These calculated values have been blurred a little, so none is exact

## beta-gallium oxide in C2/m, monoclinic, substitutional Be impurity at the Ga site (BeGa)
approximate HSE06 results
transition level above valence band (+1/0): 0.65 eV

## beta-silicon nitride in P6_3/m, hexagonal, Al-Ti pair (AlSi–TiSi)
approximate HSE06 results
transition level above valence band (-1/-2): 4.17 eV

## IGZO (InGaZnO4) in P2/m, monoclinic, N-W pair (NO–WIn), modeled as an ordered alloy
approximate HSE06 results
remark: N_O–W_In(+5) is lower with its parts further apart; the host may rearrange around N_O–W_In(+5); N_O–W_In(+5) may not be converged
transition level above valence band (+5/+2): -0.32 eV

## 4H-SiC in P63mc, F on C's site next to N on C's site
approximate HSE06 results
remark: F_C–N_C(+4) may not be converged
transition level above valence band (+4/+2): 0.49 eV

## α-alumina in R-3c, rhombohedral, Mg-N pair (MgAl–NO)
approximate HSE06 results
remark: Mg_Al–N_O(-2) is lower with its parts further apart
transition level above valence band (-1/-2): 4.45 eV

## silicon (Si), B-N pair (BSi–NSi)
approximate HSE06 results
transition level above valence band (0/-1): 0.56 eV

## hexagonal La2O3 in P-3m1, Al on La's site next to Hf on La's site
approximate HSE06 results
remark: the host may rearrange around Al_La–Hf_La(+2)
transition level above valence band (+2/+1): 0.23 eV

## cubic calcium fluoride, Na-O pair (NaCa–OF)
approximate HSE06 results
remark: the host may rearrange around Na_Ca–O_F(+1)
transition level above valence band (+2/+1): 0.72 eV

## 2H-WSe2 in P63/mmc, Cl on Se's site next to Re on W's site
approximate HSE06 results
transition level above valence band (+2/+1): 0.11 eV

## carbon (C) in Fd-3m, cubic, Mg-S pair (MgC–SC)
approximate HSE06 results
transition level above valence band (0/-2): 5.2 eV

## alpha-quartz GeO2 in P3121, Al on Ge's site next to interstitial H
approximate HSE06 results
transition level above valence band (+1/0): 0.64 eV

## ferroelectric orthorhombic hafnium oxide, Al-Ta pair (AlHf–TaHf)
approximate HSE06 results
remark: some electrons of Al_Hf–Ta_Hf(-6) may be the host's own; Al_Hf–Ta_Hf(-6) may not be converged; some electrons of Al_Hf–Ta_Hf(-8) may be the host's own; Al_Hf–Ta_Hf(-8) may not be converged
transition level above valence band (-6/-8): 5.59 eV

## zinc oxide (ZnO), N-Zn pair (N_O–Zn_i)
approximate HSE06 results
transition level above valence band (+2/+1): 0.4 eV

## baddeleyite (zirconia), La-vacancy pair (LaZr–VO)
approximate HSE06 results
transition level above valence band (+1/0): 3.91 eV

## cadmium telluride (CdTe), P-P pair (PTe–PTe)
approximate HSE06 results
remark: a lower state of P_Te–P_Te(+1) may be missing
transition level above valence band (+1/-2): 0.54 eV

## gallium arsenide (GaAs), Ga on the As site (GaAs)
approximate HSE06 results
transition level above valence band (-1/-2): 0.41 eV

## wurtzite GaN in P63mc, vacancy of Ga next to interstitial F
approximate HSE06 results
remark: v_Ga–F_i(0) can rearrange into a lower defect; v_Ga–F_i can rearrange into a lower defect
transition level above valence band (0/-1): 1.5 eV

## aluminum nitride (AlN), Sc-Y pair (ScAl–YAl)
approximate HSE06 results
transition level above valence band (+1/0): 0.28 eV

## h-BN in P63/mmc, Mg on B's site next to Mg on B's site
approximate HSE06 results
remark: Mg_B–Mg_B can rearrange into a lower defect
transition level above valence band (0/-2): 3.45 eV

## Si2N2O in Cmc21, O on N's site next to a vacancy of Si
approximate HSE06 results
remark: O_N–v_Si can rearrange into a lower defect
transition level above valence band (+1/0): 1.68 eV

## HZO (HfZrO4) in Pc, monoclinic, N-Y pair (NO–YZr), modeled as an ordered alloy
approximate HSE06 results
transition level above valence band (+1/0): 1.95 eV

## low quartz (silica), C-Zr pair (CSi–ZrSi)
approximate HSE06 results
transition level above valence band (+1/0): 1.18 eV

## indium phosphide (InP), Mg-vacancy pair (MgIn–VP)
approximate HSE06 results
transition level above valence band (+2/0): 0.63 eV

## magnesium oxide (MgO), Na-Ti pair (NaMg–TiMg)
approximate HSE06 results
transition level above valence band (0/-1): 5.74 eV